Zr15MnFe5Co12 (space group Immm); ML-PBEsol; intrinsic resistivity at 300 K: 29.3 uOhm cm
Ag$_5$Pd$_5$Y$_2$ (space group C2/m, no. 12); ML-r2SCAN; intrinsic resistivity at 300 K: 9.3 uOhm cm
HfZr3C4 (space group Pm-3m); ML-PBEsol+SOC; intrinsic resistivity at 300 K: 17.1 uOhm cm
Nb2Ge (space group I4/mmm); ML-r2SCAN; intrinsic resistivity at 300 K: 30.0 uOhm cm
LiSc2Os (space group P-4); ML-r2SCAN; intrinsic resistivity at 300 K: 55 uOhm cm
Ir$_3$Ni$_2$OsSc$_6$ (space group P2$_1$, no. 4); ML-PBEsol; intrinsic resistivity at 300 K: 10.7 uOhm cm
Ge$_2$Sc$_3$Se$_4$Si$_3$ (space group Immm, no. 71); ML-r2SCAN; intrinsic resistivity at 300 K: 20.3 uOhm cm
TcNb3Cu4 (space group I4/mmm); ML-r2SCAN; intrinsic resistivity at 300 K: 34.2 uOhm cm
InS$_2$Sr$_2$ (space group C2/c, no. 15); ML-r2SCAN; intrinsic resistivity at 300 K: 90 uOhm cm
LaPd$_5$ (space group P6/mmm, no. 191); ML-r2SCAN; intrinsic resistivity at 300 K: 40.9 uOhm cm
CuInPd$_{10}$Se$_4$ (space group P3m1, no. 156); ML-PBEsol; intrinsic resistivity at 300 K: 73 uOhm cm
Ca8Mg3Cu4GeB8 (space group I-42m); ML-PBEsol; intrinsic resistivity at 300 K: 36.4 uOhm cm
MoNb$_{15}$NiZr (space group P6$_3$mc, no. 186); ML-r2SCAN; intrinsic resistivity at 300 K: 65 uOhm cm
Fe9Ru2W (space group I4/mmm); ML-r2SCAN; intrinsic resistivity at 300 K: 27.4 uOhm cm
SSe$_{12}$Sn$_7$ (space group C2/m, no. 12); ML-r2SCAN; intrinsic resistivity at 300 K: 91 uOhm cm
C$_6$Hf$_4$N$_2$Zr$_{19}$ (space group Im$\bar{3}$m, no. 229); ML-r2SCAN; intrinsic resistivity at 300 K: 90 uOhm cm
Co$_3$MnSb$_{12}$ (space group R$\bar{3}$, no. 148); ML-r2SCAN; intrinsic resistivity at 300 K: 74 uOhm cm
Cu$_5$Ga$_3$Ni$_{18}$Pd$_6$Sc$_{16}$ (space group R$\bar{3}$m, no. 166); ML-r2SCAN; intrinsic resistivity at 300 K: 41.2 uOhm cm
Ag$_3$GeO$_4$ (space group I$\bar{4}$2m, no. 121); ML-r2SCAN; intrinsic resistivity at 300 K: 131 uOhm cm
Hf$_3$Te$_2$ (space group P2/m, no. 10); ML-PBEsol+SOC; intrinsic resistivity at 300 K: 92 uOhm cm
CuGeNb$_4$ (space group P4/mcc, no. 124); ML-r2SCAN; intrinsic resistivity at 300 K: 76 uOhm cm
La2AlO4 (space group I4/mmm); ML-r2SCAN; intrinsic resistivity at 300 K: 55 uOhm cm
CuGaSb (space group F$\bar{4}$3m, no. 216); ML-r2SCAN; intrinsic resistivity at 300 K: 12.4 uOhm cm
B$_2$CoFe$_2$Na$_2$Ni (space group P4/mmm, no. 123); ML-r2SCAN; intrinsic resistivity at 300 K: 23.8 uOhm cm